Estimates for ideal, clean interfaces

estimated r2SCAN+rVV10 gives Fm-3m Ca(100) on P42/mnm IrO2(110) a work of separation of 3.9 J/m². estimated r2SCAN+rVV10 predicts that F-43m AlAs(111)A on F-43m CdS(111)A has a work of separation of 1.2 J/m². estimated r2SCAN+rVV10 gives AlN(101̄0) (P6₃mc) with a LaNi₂(100) (Fd3̄m) overlayer (remark: this method failed a lab check: work of separation) a work of separation of 2.4 J/m². estimated r2SCAN+rVV10 gives BaMg₂Sb₂(0001) (P3̄m1) with a LaMg₂(111) (Fd3̄m) overlayer (remark: this method failed a lab check: work of separation) a work of separation of 1.2 J/m².